Surrogate-model predictions

surrogate r2SCAN gives N_O bound to a nearest-neighbour O vacancy in charge state -1 in LiTaO3 in R3c (rhombohedral) a kinetic barrier to long-range diffusion of 3.33 eV.
ML-predicted HSE06 gives S migration by the interstitial mechanism in HfO2 in Pca21 (polar orthorhombic, charge 0) a migration energy of 0.91 eV.
ML-HSE06 gives the interstitial Ag atom [0] in Ge (diamond-cubic) an activation energy for migration of 0.33 eV.
ML-predicted HSE06 gives interstitial vanadium diffusion in gallium phosphide (GaP) in F-43m (zinc-blende, q = +3) a migration barrier of 1.48 eV.
estimated r2SCAN gives C atom at an interstitial site carrying total charge +4 in θ-Al2O3 a migration energy of 1.71 eV.
estimated HSE06 gives the P_As-V_As pair in the +3 charge state in GaAs (zinc-blende) a rate-limiting migration barrier of 2.04 eV.
ML-predicted HSE06 predicts that vacancy-mediated Ca_C (V_C partner) with charge +2 in 4H-SiC has a migration barrier of 4.79 eV.
estimated HSE06 predicts that I_O + V_O complex carrying total charge +3 in tetragonal SrTiO3 has an energy barrier for diffusion (excluding formation) of 1.16 eV.